Approximate values from a learned model (not simulated directly).

| crystal | symmetry | system | method | remark | valence band maximum below the vacuum level [eV] |
|---|---|---|---|---|---|
| Y3WN5 | I4/mcm | (101) surface, from the bulk band edges | ML-r2SCAN | - | 4.44 |
| RbGdS2 | P63/m | (10-14) surface, from the bulk band edges | ML-r²SCAN+rVV10 | - | 4.87 |
| monoclinic CaAl4O7 | No. 15 | (111) facet, from the bulk band edges | ML-r2SCAN | - | 6.62 |
| tetragonal ZnSnN2 | No. 122 | (211) facet, from the bulk band edges | ML-HSE06 | - | 6.05 |
| monoclinic C10H12O3 | No. 4 | (102) facet, from the bulk band edges | ML-r2SCAN | - | 5.78 |
| La3Ta2N5Se2 | I4/mmm | (001) surface, from the bulk band edges | ML-HSE06 | - | 5.89 |
| monoclinic Mg4BaO5 | No. 12 | (201) facet, from the bulk band edges | ML-r²SCAN+U | - | 4.03 |
| YBiO3 | Pnma | (001) surface, from the bulk band edges | ML-r2SCAN | - | 4.85 |
| triclinic ordered As2Se2.25S0.75 | No. 2 | (012) facet, from the bulk band edges | ML-r²SCAN+rVV10 | - | 5.61 |
| orthorhombic CaZnO2 | No. 33 | (100) facet, from the bulk band edges | ML-r2SCAN | - | 4.62 |
| tetragonal CrNiO4 | No. 141 | (101) facet, from the bulk band edges | ML-HSE06 | - | 7.98 |
| orthorhombic LiNd4NiO8 | No. 65 | (110) facet, from the bulk band edges | ML-HSE06 | 4f levels left out | 4.62 |
| orthorhombic AgScF4 | No. 62 | (001) facet, from the bulk band edges | ML-HSE06 | - | 7.67 |
| tetragonal Rb2CaEuBi2 | No. 115 | (001) facet, from the bulk band edges | ML-r2SCAN | - | 1.86 |
| PbHf7Zr8O32 | I-42m | (102) surface, from the bulk band edges | ML-HSE06 | - | 8.00 |
| SrIn4O7 | Pmn21 | (100) surface, from the bulk band edges | ML-r2SCAN | - | 5.77 |
| rhombohedral RbLuSe2 | No. 166 | (0001) facet, from the bulk band edges | ML-r²SCAN+rVV10 | - | 1.72 |
| CsGd2CuS4 | Cmcm | (130) surface, from the bulk band edges | ML-HSE06 | - | 4.73 |
| orthorhombic BiTa3O9 | No. 62 | (010) facet, from the bulk band edges | ML-r2SCAN | - | 6.33 |
| orthorhombic NaGdTaNbO7 | No. 74 | (110) facet, from the bulk band edges | ML-HSE06 | - | 7.09 |
| rhombohedral Ra2MnB6O12 | No. 148 | (01-15) facet, from the bulk band edges | ML-r²SCAN+U | - | 5.04 |
| orthorhombic BaGe2 | - | (001) facet, from the bulk band edges | ML-HSE06 | - | 3.11 |
| orthorhombic ordered Sn0.5Si0.5O2 | No. 63 | (111) facet, from the bulk band edges | ML-r2SCAN | - | 8.25 |
| Tl2Ca4Te5 | P-3m1 | (0001) surface, from the bulk band edges | ML-HSE06 | - | 3.82 |